crystal & functional & remark & work of separation [J m-2] \\
\hline
Mg2Si(111) [Fm-3m] on a Lu2Si2O7(110) [C2/m] substrate & ML-r2SCAN+rVV10 & this method failed a lab check & 0.85 \\
FePt(001) [P4/mmm] on a RbAgO(110) [I4/mmm] substrate & ML-r2SCAN+rVV10 & this method failed a lab check & 1.49 \\
I-42m Zr3GeO8(001) on P21/c Ca3WO6(001), fit 3 & ML-r2SCAN+rVV10 & this method failed a lab check & 2.07 \\
TiAl3(112) [I4/mmm] on a HfZrO4(102) [P21] [ferroelectric hafnia (210)] substrate & ML-r2SCAN+rVV10 & this method failed a lab check & 1.49 \\
ZnSiAs2(100) [I-42d] on a SnSe(100) [Pnma] substrate & ML-r2SCAN+rVV10 & this method failed a lab check & 0.37 \\
CoSi2(111) [Fm-3m] on a NiS(11-20) [R3m] substrate, lattice match 2 & ML-r2SCAN+rVV10 & this method failed a lab check & 1.97 \\
Cu(111) [Fm-3m] on an InP(111)B [F-43m] substrate, lattice match 2 & ML-r2SCAN+rVV10 & this method failed a lab check & 2.05 \\
HfN(100) [Fm-3m] on an AlGaN2(100) [Pmc21] [wurtzite (11-20)] substrate & ML-r2SCAN+rVV10 & this method failed a lab check & 2.47 \\
NbB2(10-11) [P6/mmm] on a Rb2HgO2(001) [I4/mmm] substrate & ML-r2SCAN+rVV10 & this method failed a lab check & 0.34 \\
Cmce Bi2TeO6(010) on Pbcn CaB2O4(001) & ML-r2SCAN+rVV10 & this method failed a lab check & 0.91 \\
CaZrO3(010) [Pnma] on an AlInN2(010) [Pmc21] [wurtzite (10-10)] substrate & ML-r2SCAN+rVV10 & this method failed a lab check & 1.83 \\
PtSn(10-10) [P63/mmc] on a Ta2C(0001) [P-3m1] substrate & ML-r2SCAN+rVV10 & this method failed a lab check & 3.35 \\
TaAs(103) [I41md] on a CaMg2N2(0001) [P-3m1] substrate & ML-r2SCAN+rVV10 & this method failed a lab check & 1.11 \\
K(110) [Im-3m] on a Pd3S(001) [Cmcm] substrate, lattice match 3 & ML-r2SCAN+rVV10 & this method failed a lab check & 1.54 \\
V2AlC(0001) [P63/mmc] on an InSe(0001) [R3m] substrate & ML-r2SCAN+rVV10 & this method failed a lab check & 2.08 \\
Mo3Ge(100) [Pm-3n] on an AlGaN2(110) [Pmc21] [wurtzite (10-10)] substrate, lattice match 2 & ML-r2SCAN+rVV10 & this method failed a lab check & 2.83 \\
Ag(111) [Fm-3m] on a Hf2Si(101) [I4/mcm] substrate & ML-r2SCAN+rVV10 & this method failed a lab check & 2.45 \\
SrWO4(101) [I41/a] on a KNdS2(0001) [R-3m] substrate & ML-r2SCAN+rVV10 & this method failed a lab check & 0.78 \\
Ir3Si(001) [I4/mcm] on a Nb5Se4(100) [I4/m] substrate & ML-r2SCAN+rVV10 & this method failed a lab check & 2.30 \\
MgB4(001) [Pnma] on a SnF4(001) [I4/mmm] substrate & ML-r2SCAN+rVV10 & this method failed a lab check & 2.22 \\
Ba3As2O8(01-12) [R-3m] on a Ti2InN(0001) [P63/mmc] substrate & ML-r2SCAN+rVV10 & this method failed a lab check & 2.24 \\
P63/mmc VP(10-10) on Fd-3m YNi2(111) & ML-r2SCAN+rVV10 & this method failed a lab check & 3.26 \\
Pm-3n W(111) on Pnma MoO3(100) & ML-r2SCAN+rVV10 & this method failed a lab check & 3.36 \\
BaNiF6(10-10) [R-3m] on a ZrSiO4(110) [I41/amd] substrate & ML-r2SCAN+rVV10 & this method failed a lab check & 0.68 \\